Surrogate-model predictions

compound, theory, remark, result
film of trigonal Ta2C (0001) on cubic Cu15Si4 (110), surrogate r2SCAN+rVV10, -, interface separation energy 4.2 J/m2
film of cubic CoSi2 (111) on rhombohedral BaTiF6 (11-20), surrogate r2SCAN+rVV10, this method failed a lab check: work of separation, interface separation energy 0.4 J/m2
Os (0001) bonded to MgB-terminated MgB2 (10−14), surrogate r2SCAN+rVV10, "this method has passed no lab check, and failed one on pairs that react", work of interfacial separation per unit area 3.4 J/m2
film of cubic NbN (100) on rhombohedral Ti8C5 (01-12), surrogate r2SCAN+rVV10, -, interface separation energy 4.3 J/m2
Sb (0001) bonded to Nb2O5 (111), surrogate r2SCAN+rVV10, this method failed a lab check: a work of adhesion's change between two substrates, work of interfacial separation per unit area 0.3 J/m2
R-3m Sb(0001) on Im-3m K(111), surrogate r2SCAN+rVV10, -, interface separation energy 0.7 J/m2
film of rhombohedral Bi (0001) on rhombohedral RbHoS2 (11-20), surrogate r2SCAN+rVV10, this method failed a lab check: work of separation, interface separation energy 0.4 J/m2
P4/mmm TiAlN2(001) [rock salt (100)] on P63mc MoN(10-10), surrogate r2SCAN+rVV10, -, interface separation energy 3.6 J/m2
film of cubic Na (110) on cubic GaP (100), surrogate r2SCAN+rVV10, this method failed a lab check: work of separation, interface separation energy 1.5 J/m2
film of orthorhombic CuTe (001) on orthorhombic GeAsSe (001), surrogate r2SCAN+rVV10, this method failed a lab check: work of separation, interface separation energy 0.3 J/m2
film of cubic Mo (111) on rhombohedral BaTiF6 (10-10), surrogate r2SCAN+rVV10, this method failed a lab check: work of separation, interface separation energy 0.7 J/m2
film of cubic CdSe (110) on orthorhombic Ca2Si (100), surrogate r2SCAN+rVV10, -, interface separation energy 1.2 J/m2
P-3m1 SiTe2(0001) on C2/m MgV2O6(001), surrogate r2SCAN+rVV10, this method failed a lab check: work of separation, interface separation energy 0.3 J/m2
film of cubic RuTe2 (110) on trigonal Tm2O2S (0001), surrogate r2SCAN+rVV10, -, interface separation energy 0.6 J/m2
Cmcm ZrSi(001) on Pnma SrCaSn(100), surrogate r2SCAN+rVV10, this method failed a lab check: work of separation, interface separation energy 1.1 J/m2
film of tetragonal Pd4S (100) on hexagonal Pt2Ge (10-10), surrogate r2SCAN+rVV10, -, interface separation energy 3.3 J/m2
film of tetragonal NbP (101) on rhombohedral Bi (0001), surrogate r2SCAN+rVV10, -, interface separation energy 1.1 J/m2
Na (110) bonded to NbC (110), surrogate r2SCAN+rVV10, "this method has passed no lab check, and failed one on pairs that react", work of interfacial separation per unit area 1.7 J/m2
film of tetragonal FePt (100) on orthorhombic RuB2 (001), surrogate r2SCAN+rVV10, -, interface separation energy 3.7 J/m2
film of rhombohedral BiAlO3 (11-20) on cubic SrTiO3 (110), surrogate r2SCAN+rVV10, -, interface separation energy 3 J/m2
I4/mcm Ta2Ni(211) on I41md NbP(101), surrogate r2SCAN+rVV10, -, interface separation energy 4.6 J/m2
P6/mmm LaGa2(10-12) on Pm-3m Cu3Au(100), surrogate r2SCAN+rVV10, -, interface separation energy 2.6 J/m2
P213 CoSi(110) on R-3m KDyS2(10-14), surrogate r2SCAN+rVV10, this method failed a lab check: work of separation, interface separation energy 0.9 J/m2
film of cubic Li (110) on orthorhombic Cu2CdSiSe4 (010), surrogate r2SCAN+rVV10, this method failed a lab check: work of separation, interface separation energy 0.9 J/m2
film of hexagonal Ti2InN (0001) on orthorhombic ZrSi2 (010), surrogate r2SCAN+rVV10, -, interface separation energy 5.3 J/m2
I4/mmm Tb2O2Te(103) on Pnma Sb2Se3(101), surrogate r2SCAN+rVV10, -, interface separation energy 0.5 J/m2
P4/nmm AcOBr(001) on C2/m Ga2O3(100), surrogate r2SCAN+rVV10, -, interface separation energy 0.4 J/m2
film of tetragonal HfH2 (112) on rhombohedral PdCoO2 (01-15), surrogate r2SCAN+rVV10, -, interface separation energy 3.7 J/m2
film of hexagonal TaB2 (10-11) on hexagonal Ti2GaC (0001), surrogate r2SCAN+rVV10, -, interface separation energy 4.7 J/m2
AgMg (110) bonded to BaO-terminated BaTiO3 (001), surrogate r2SCAN+rVV10, this method failed a lab check: a work of adhesion's change between two substrates, work of interfacial separation per unit area 0.6 J/m2
film of cubic K2PtCl6 (100) on hexagonal LiO (10-12), surrogate r2SCAN+rVV10, -, interface separation energy 0.8 J/m2
film of orthorhombic AlGaN2 (010) [wurtzite (10-10)] on orthorhombic K2S3 (010), surrogate r2SCAN+rVV10, -, interface separation energy 0.8 J/m2